Estimated by a model fitted to DFT

m-HfO2, Be_Hf substitutional defect and Ta on the Hf sublattice on neighbouring sites / surrogate HSE06 / defect-pair binding energy for Be_Hf(+1) + Ta_Hf(+1) → Be_Hf–Ta_Hf(+2): 0.11 eV
wurtzite GaN [P63mc], C_N substitution paired with a Re_Ga substitution / ML-HSE06 / binding energy (positive if they attract) (C_N(-1) + Re_Ga(0) → C_N–Re_Ga(-1)): 0.39 eV
4H-SiC [P63mc], B atom occupying a Si site paired with a Se atom occupying a Si site / ML-HSE06 / binding energy (positive if they attract) (B_Si(-1) + Se_Si(0) → B_Si–Se_Si(-1)): 0.26 eV